Estimates, from a fitted model

# ML-estimated elastic constant C44 [GPa]; ML-estimated thermal conductivity [W/(m K)]; ML-estimated Debye temperature Θ_D [kelvin]
CSe, 2.08 6.1 120
Co3Sb6.05Te0.95 (space group Im-3m), 61 3.2 300
KZn0.1Cd0.9F3, 18.4 2.8 320
V3Sb7, 27.5 3.2 240
Fe1.96S1.04Al, 91 12 470
DyBr, 17.3 1.8 180
MgNi, 66 120 400
phosphorus mononitride (PN), 29.8 48 530
Nd4TeO7, 56 1.7 360
EuSe0.1S0.9, 27.2 2.6 260
TbNi2B2N, 77 23 460
K5Mg2Cl9, 8.6 1.8 250
Fe0.9Ni0.1, 110 54 420
LaO13, 6.3 1.5 240
Cs3CuBr5, 4.03 0.61 110
Sr0.1Ca0.9MgC2O6, 39.3 4.2 560
Pr0.92La0.08 (space group P6_3/mmc), 15.4 8.0 150
Au3Zr, 58 34 220
VCoSiNi, 124 7.6 390
AgMnF3, 21.1 1.7 290
Y2Mg3Ge3S12, 24.6 1.5 330
VMgW, 64 19 320
CrSbNi0.4Pt0.6, 48.6 9 260
Zn4N, 29.8 20 290
AlCo3, 102 46 420
NiB2, 123 50 740
Ni0.8Os0.2, 150 34 420
KCsBr2, 4.49 1.2 140
Ti(WO4)2 (space group P2_13), 28.5 3.7 340
Be2Ge, 109 42 710
TiBi, 55 3.9 220
Kr0.92Ir0.08, 4.05 1.7 82